ML-r²SCAN with HSE06's shift predicts that Si₀.₃₉Al₀.₃₄La₀.₂₇O₀.₆₇₈N₀.₆₇₈ glass (remark: a learned potential made the glass; this method failed a lab check) has an estimated Tauc gap of 4.28 eV.
ML-r²SCAN with HSE06's shift gives Sb₄₃Se₂₆Te₃₁ glass (remark: a learned potential made the glass; this method failed a lab check) an estimated Tauc gap of 0.84 eV.
ML-r²SCAN with HSE06's shift gives Ge₂₄Te₅₅Se₂₁ glass (remark: a learned potential made the glass; this method failed a lab check) an estimated Tauc gap of 0.79 eV.
ML-r²SCAN with HSE06's shift gives glassy Ge₁₄As₅W₈₁ (remark: a learned potential made the glass; this method failed a lab check) an estimated Tauc gap of 2.81 eV.
ML-r²SCAN with HSE06's shift predicts that P₃₂Ge₂₉Te₃₉ glass (remark: a learned potential made the glass; this method failed a lab check) has an estimated Tauc gap of 0.42 eV.
ML-r²SCAN with HSE06's shift predicts that 49.3La₂O₃-50.7BaO glass (mol%) (remark: a learned potential made the glass; this method failed a lab check) has an estimated Tauc gap of 4.40 eV.
ML-r²SCAN with HSE06's shift gives Zr₀.₃₄Sr₀.₃₄Al₀.₂₈La₀.₀₄O₁.₂₀₆N₀.₁₉₆ glass (remark: a learned potential made the glass; this method failed a lab check) an estimated Tauc gap of 4.09 eV.
ML-r²SCAN with HSE06's shift gives amorphous Ba93Sc7 oxide (remark: a learned potential made the glass; this method failed a lab check) an estimated Tauc gap of 3.52 eV.
ML-r²SCAN with HSE06's shift gives amorphous Sb51La25S24 (remark: a learned potential made the glass; this method failed a lab check) an estimated Tauc gap of 1.07 eV.
ML-r²SCAN with HSE06's shift predicts that Mn₁₅Si₄₈Te₃₇ glass (remark: a learned potential made the glass; this method failed a lab check) has an estimated Tauc gap of 1.16 eV.
ML-r²SCAN with HSE06's shift gives 88.3SiO₂-8.4Li₂O-3.4B₂O₃ glass (mol%) (remark: a learned potential made the glass; this method failed a lab check) an estimated Tauc gap of 7.45 eV.
ML-r²SCAN with HSE06's shift predicts that As₄₅Ga₁₉Se₃₆ glass (remark: a learned potential made the glass; this method failed a lab check) has an estimated Tauc gap of 1.20 eV.